Estimates for ideal, clean interfaces

crystal; method; remark; result
Ni₃S₂ (21-31) [R32] on a Co (10-10) [P6₃/mmc] substrate; ML-estimated r2SCAN+rVV10; -; interface separation energy 2.34 J/m2
Y(0001) on V-ended V2AlC(0001) (211 MAX structure); ML-estimated r2SCAN+rVV10; this method has passed no lab check, and failed one on pairs that react; work of interfacial separation per unit area 3.2 J/m2
TaN (100) [Fm-3m] on an InAs (100) [F-43m] substrate; ML-estimated r2SCAN+rVV10; this method failed a lab check: work of separation; interface separation energy 1.44 J/m2
Ca₃PN (100) [Pm-3m] on a BiOI (001) [P4/nmm] substrate; ML-estimated r2SCAN+rVV10; -; interface separation energy 0.45 J/m2
BaNiO₃ (10-10) [P6₃/mmc] on a NiF₂ (110) [P4₂/mnm] substrate; ML-estimated r2SCAN+rVV10; -; interface separation energy 0.47 J/m2
La (001) coating on B₂O₃ (01−11); ML-estimated r2SCAN+rVV10; this method failed a lab check: a work of adhesion's change between two substrates; work of interfacial separation per unit area 0.86 J/m2
HoMg (100) [Pm-3m] on a Ni₃C (10-14) [R-3c] substrate; ML-estimated r2SCAN+rVV10; -; interface separation energy 4.03 J/m2
PdGe (101) [Pnma] on a Ti (0001) [P6₃/mmc] substrate; ML-estimated r2SCAN+rVV10; -; interface separation energy 3.84 J/m2
Ca (110) [Fm-3m] on an YF₃ (010) [Pnma] substrate; ML-estimated r2SCAN+rVV10; this method failed a lab check: work of separation; interface separation energy 0.56 J/m2
Tm (0001) [P6₃/mmc] on a TaN (10-11) [P-62m] substrate; ML-estimated r2SCAN+rVV10; -; interface separation energy 3.8 J/m2
I-42m Cu2CdSnTe4(103) on P63/mmc MoS2(0001); ML-estimated r2SCAN+rVV10; -; interface separation energy 0.21 J/m2
LaSb (100) [Fm-3m] on a HfO₂ (001) [P4₂/nmc] substrate; ML-estimated r2SCAN+rVV10; this method failed a lab check: work of separation; interface separation energy 0.89 J/m2